Estimates, from a fitted model

For each compound: ML-estimated bulk modulus K [GPa]; ML-estimated linear thermal expansion coefficient [10⁻⁶/K]
CBN, 290, 3.0
Ce$_2$Os$_3$, 150, 7.0
SnB, 100, 8.8
V$_4$Ge$_5$Mo$_2$, 170, 10.4
La$_3$Eu, 20, 11.5
SrHo$_2$Sc$_2$O$_7$, 160, 9.2
RbCrBrO$_3$ (P2$_1$/c, No. 14), 16, 32.4
PrHfIn$_2$Ni$_5$, 120, 12.8
EuCo$_2$NiGe$_2$, 100, 13.3
KFe$_4$Sb$_{11.64}$As$_{0.36}$, 80, 14.9
Y2Si4GeN6, 130, 5.3
LiOs$_{0.2}$Ir$_{0.8}$O$_3$, 130, 13.6
CaMnSbF, 50, 17.0
Al$_2$Fe$_3$Ge$_3$O$_{12}$, 180, 5.5
V$_{3.2}$P$_{0.8}$O$_7$, 150, 9.1
NaAl(GeO$_3$)$_2$ (C2/c, No. 15), 120, 7.5